(011)-oriented FePO4 surface (P21/c) / ML-r2SCAN / ionization energy: 7.8 eV
(001)-oriented Cs3Si2SnBi3S12 surface (P-1) / ML-r2SCAN / ionization energy: 4.9 eV
(100)-oriented Sr3SiO surface (Pnma) / ML-r2SCAN / ionization energy: 1.8 eV
(100)-oriented ordered Ge3As3.5Sb0.5 surface (C2) / ML-r²SCAN+rVV10 / ionization energy: 5.1 eV